Learned estimates of DFT results (not first-principles results):

K3Ag3Se2S3N2O3 (R3c, rhombohedral) by ML-hybrid DFT (HSE06) -> total (electronic + ionic) dielectric constant 7.4
Ba4Sr2ZrO8 (P4/n, tetragonal) by ML-r²SCAN0 -> total (electronic + ionic) dielectric constant 22.5
AgBr (P63/mmc) by ML-DFT (r2SCAN) -> total (electronic + ionic) dielectric constant 8.7
BaPt2O5 (C2/c, monoclinic) by ML-hybrid DFT (HSE06) -> total (electronic + ionic) dielectric constant 10.8
AlAg5PbS5 (Ama2) by ML-r²SCAN and r²SCAN+rVV10 -> total (electronic + ionic) dielectric constant 18.1
FeGd2O4 (I4_1/amd, tetragonal) by ML-r²SCAN+U and PBEsol+U -> total (electronic + ionic) dielectric constant 21.9
Bi2Zr5O13 (P-1) by ML-DFT (r2SCAN) -> total (electronic + ionic) dielectric constant 33.0
Ba2SnAs2 (P21/c) by ML-r²SCAN and r²SCAN+rVV10 -> total (electronic + ionic) dielectric constant 17.8